Estimates from a network trained on simulations

crystal & space group & theory & result \\
\hline
MgAlBi$_{2}$ & I$\bar{4}$2d & ML-r2SCAN+rVV10 & imaginary part of the interband dielectric function at 0.75 eV 10.7 \\
I4/mmm WSi$_{2}$ (001) grown on P6$_{3}$/mmc Ti$_{2}$AlC (0001) & - & ML-r2SCAN+rVV10 & contact potential difference Φ(WSi$_{2}$) − Φ(Ti$_{2}$AlC) -0.18 eV \\
Ba$_{2}$Cd$_{2}$As$_{3}$(010) surface & C2/m & ML-r2SCAN+rVV10 & directionally averaged tensile surface stress 0.26 N/m \\
NF$_{5}$ & I4/m & ML-r2SCAN+rVV10 & n-type DOS effective mass 1.75 mₑ \\